Machine-learning estimates, not calculations

1. alpha-Al₂O₃, Si at the O position next to a Co interstitial defect: ML-predicted HSE (remark: shallow levels aren't counted) (2-/3-) defect level above the top of the valence band 7.71 eV
2. monoclinic HfO₂ (space group P2₁/c, no. 14), Fe at the Hf position next to S at the O position: estimated HSE (remark: shallow levels aren't counted) (4+/3+) defect level above the top of the valence band 1.16 eV